Rough figures, taken from calculations and perturbed at random

When aluminum on the zirconium site next to a tantalum atom occupying a hafnium site in HfZrO4 in Pc (an ordered alloy) is calculated with approximate HSE06 (remark: some electrons of Al_Zr–Ta_Hf(-3) may be the host's own), the binding energy (attraction positive) for Al_Zr(-1) + Ta_Hf(-2) → Al_Zr–Ta_Hf(-3) is 0.09 eV. When N at a site normally held by O and one N atom in place of a host O atom side by side in bixbyite Sc2O3 is calculated with approximate HSE06 (remark: the host may rearrange around N_O–N_O(+4)), the fixed-charge binding energy for N_O(+2) + N_O(+2) → N_O–N_O(+4) is 2.84 eV. We ran approximate HSE06 on F on O's site next to a vacancy of Ti in tetragonal SrTiO3 (remark: sensitive to the host's soft mode; the perfect host can distort, which the reference lacks; the host may rearrange around F_O–v_Ti(0); F_O–v_Ti can rearrange into a lower defect; the host may rearrange around v_Ti(0); v_Ti can rearrange into a lower defect) and found that its binding energy for all-neutral constituents is 2.43 eV. When the nearest-neighbour configuration of N occupying one O site and a single N atom replacing O in rutile GeO2 is calculated with approximate HSE06, the reaction energy gain for N_O(-1) + N_O(0) → N_O–N_O(-1) is 0.08 eV. When Ga on Al's site next to a vacancy of O in α-Al2O3 is calculated with approximate HSE06, the binding energy evaluated at the valence band's top is 0.17 eV. When Si on La's site next to Y on La's site in hexagonal La2O3 is calculated with approximate HSE06 (remark: Si_La–Y_La(-1) has rearranged away from the named sites; the host may rearrange around Si_La–Y_La(-1); a level of Y_La(-1) may be missing), the complex binding energy with E_F at the conduction band's bottom is 0.1 eV. When F on O's site next to interstitial H in zircon-type HfSiO4 is calculated with approximate HSE06 (remark: the host may rearrange around F_O–H_i(-2); the host may rearrange around F_O(-1)), the binding energy (positive if they attract) (F_O(-1) + H_i(-1) → F_O–H_i(-2)) is -0.39 eV. We ran approximate HSE06 on the first-neighbour pair formed by O substituting for S and Ti at a site normally held by Mo in bulk 2H-MoS2 and found that its binding energy of the pair in charge state -2 is 0.54 eV. When the Mg_Si substitutional defect directly beside a single Ti atom replacing Si in β-Si3N4 is calculated with approximate HSE06, the binding energy (positive if they attract) (Mg_Si(-1) + Ti_Si(0) → Mg_Si–Ti_Si(-1)) is 0.32 eV. When N replacing an O atom paired with a Nb_Zr substitution in m-ZrO2 is calculated with approximate HSE06, the fixed-charge binding energy for N_O(-1) + Nb_Zr(0) → N_O–Nb_Zr(-1) is 0.01 eV. When a Ga atom occupying a Ge site next to an In atom occupying a Ge site in germanium is calculated with approximate HSE06, the binding energy (positive if they attract) (Ga_Ge(-1) + In_Ge(-1) + h⁺ → Ga_Ge–In_Ge(-1)) is -0.31 eV. When substitutional beryllium on the aluminum sublattice next to calcium substituting for aluminum in wurtzite AlN in P63mc is calculated with approximate HSE06, the binding energy (positive if they attract) (between neutral defects) is 0.6 eV. We ran approximate HSE06 on Si on the Ga sublattice immediately neighbouring the S-on-O substitution in β-Ga2O3 and found that its binding energy (positive if they attract) (S_O(0) + Si_Ga(+1) → S_O–Si_Ga(+1)) is -0.4 eV. When the nearest-neighbour configuration of substitutional Ti on the Hf site and the O interstitial in HfO2 in Pca21 is calculated with approximate HSE06, the binding energy of the pair in charge state -4 is -0.85 eV. We ran approximate HSE06 on the nearest-neighbour configuration of one N atom in place of a host Se atom and Ta on the W sublattice in bulk 2H-WSe2 and found that its binding energy (positive if they attract) (N_Se(0) + Ta_W(-1) → N_Se–Ta_W(-1)) is 0.13 eV. We ran approximate HSE06 on the Cl_O substitutional defect in the first coordination shell of Sn on the Zn sublattice in wurtzite ZnO and found that its E_B (neutral) is -0.87 eV. When a H interstitial next to an extra, interstitial H atom in 3C-SiC is calculated with approximate HSE06, the binding energy with pair and constituents neutral is 2.32 eV. When a V_B vacancy paired with a hydrogen atom at an interstitial site in h-BN is calculated with approximate HSE06 (remark: v_B can rearrange into a lower defect), the equilibrium binding energy at the valence band's top is 1.66 eV. We ran approximate HSE06 on B substituting for Si with one H atom in an interstitial position as its nearest neighbour in silicon and found that its neutral-state association energy is 1.54 eV. When the 1NN complex of the C-on-S substitution with the W vacancy in bulk 2H-WS2 is calculated with approximate HSE06, the energy gain upon C_S(0) + v_W(-1) → C_S–v_W(-1) is 1.04 eV. We ran approximate HSE06 on a vacancy of O next to a vacancy of O in rock-salt MgO and found that its binding energy evaluated at mid-gap is -0.45 eV. When one Al atom in place of a host C atom paired with N at a site normally held by C at nearest-neighbour distance in C in Fd-3m is calculated with approximate HSE06, the binding energy (positive if they attract) (Al_C(-1) + N_C(0) → Al_C–N_C(-1)) is 1.71 eV. We ran approximate HSE06 on a silicon atom occupying a gallium site paired with zinc on the gallium site in zinc-blende GaP and found that its binding energy (positive if they attract) (between neutral defects) is 2.85 eV. We ran approximate HSE06 on As on Te's site next to Ga on Cd's site in zinc-blende CdTe and found that its binding energy for E_F pinned at the conduction band's bottom is 0.58 eV.